Estimated by a model fitted to DFT

The 1NN complex of the Ca-on-Al substitution with F on the O sublattice in corundum (Al2O3) was studied in surrogate HSE06, where its binding energy in the neutral charge state equals 8.02 eV. The Re_Zr-V_O complex in HfZrO4 in Pc (an ordered alloy) was studied in ML-estimated HSE06, where its binding energy (positive if they attract) (Re_Zr(0) + v_O(0) → Re_Zr–v_O(0)) equals 0.79 eV. Ba on Si's site next to Sb on Si's site in hafnon, HfSiO4 was studied in surrogate HSE06, where its neutral-state association energy equals 3.81 eV. The Ba-on-Ge substitution paired with the N-on-O substitution at nearest-neighbour distance in argutite (GeO2) was studied in ML-estimated HSE06, where its binding energy of the +1 complex equals 1.95 eV. A complex of an Al atom occupying a Ga site and Zn substituting for In in In0.5Ga0.5As, with In and Ga in alternate (001) planes (the real alloy is mostly random) was studied in ML-predicted HSE06, where its neutral-state association energy equals -0.02 eV. One Cr atom in an interstitial position and the Re_Sn substitutional defect on neighbouring sites in litharge-type SnO was studied in ML-HSE06, where its binding energy of the +2 complex equals 0.39 eV. Within ML-estimated HSE06, Ti on Si's site next to a vacancy of Si in zircon-type ZrSiO4 is found to have a fixed-charge binding energy (q = +1) of 0.86 eV. Within ML-predicted HSE06, a Cu_i interstitial beside a vacant Si site in α-quartz SiO2 is found to have a complex binding energy with E_F at the conduction band's bottom of 1.54 eV. Within ML-estimated HSE06, the nearest-neighbour pair of a single Li interstitial and interstitial H in monoclinic HfO2 is found to have a complex binding energy for total charge -2 of 0.06 eV. Within surrogate HSE06, an O atom occupying a Si site paired with P on the Si site in zinc-blende SiGe (an ordered alloy) is found to have a binding energy (Fermi level at the valence band's top) of -0.19 eV. Within ML-estimated HSE06, Zn on Ga's site next to interstitial Fe in zinc-blende GaSb in F-43m is found to have a charge-neutral pair binding energy of 0.62 eV. A single N atom replacing C next to Pd substituting for C in 4H-SiC was studied in ML-HSE06, where its pair binding energy at total charge +1 equals 0.33 eV. One C atom in an interstitial position as a nearest neighbour of one Al atom in place of a host In atom in bixbyite In2O3 was studied in ML-predicted HSE06, where its binding energy (positive if they attract) (between neutral defects) equals 0.72 eV. Within ML-estimated HSE06, Mg on the Ga sublattice next to a single Ba atom replacing Ga in β-Ga2O3 is found to have a binding energy (positive if they attract) (Ba_Ga(-1) + Mg_Ga(-1) → Ba_Ga–Mg_Ga(-2)) of -0.31 eV. An empty Ca lattice site and the N interstitial side by side in fluorite CaF2 was studied in estimated HSE06, where its binding energy (positive if they attract) (between neutral defects) equals 6 eV. A nearest-neighbor pair of titanium on the molybdenum site and a niobium atom occupying a molybdenum site in bulk 2H-MoS2 was studied in surrogate HSE06, where its pair binding energy (Nb_Mo(-1) + Ti_Mo(0) → Nb_Mo–Ti_Mo(-1)) equals -0.05 eV.